Formula  Symmetry  Functional  Remark  Predicted gap slope with log volume [eV]
AgMg$_2$GaTe$_4$  I-42m  ML-r2SCAN+rVV10  -  -3.50
Li$_5$LuMo$_4$O$_{16}$  I4$_1$/a  ML-r2SCAN  -  0.40
SrNi$_2$O$_4$  P-1  ML-r2SCAN+U  -  0.44
C8H14N4Se4Ge2Zn  C2/c  ML-r2SCAN+rVV10  -  0.64
Tm$_3$MnSbS$_7$  P6$_3$  ML-r2SCAN  4f levels left out  3.13
BaSc2Si2O8  P21/c  ML-r2SCAN  -  -3.31
KGeAsO$_4$  Pna2$_1$  ML-r2SCAN+U  -  -0.45
Li$_6$Cd$_4$Si$_3$S$_{13}$  P3m1  ML-r2SCAN  -  -2.21
YK$_3$S$_3$  R-3  ML-r2SCAN  -  -0.86
ZrBi2O5  Cmcm  ML-r2SCAN+U  -  1.89
CsNbO$_2$F$_2$  I4/mcm  ML-r2SCAN  -  -0.93
K$_3$BaSr$_2$Nb$_3$O$_{12}$  C2  ML-r2SCAN  -  -0.50
HgMg$_3$S$_4$  P-43m  ML-r2SCAN  -  -3.37
KSrCl$_3$  Pm-3m  ML-r2SCAN+rVV10  -  -1.88
Y$_4$TiO$_4$Se$_4$  C2/m  ML-r2SCAN  -  0.07
RbNaBaP$_2$O$_7$  Cmc2$_1$  ML-r2SCAN  -  -4.07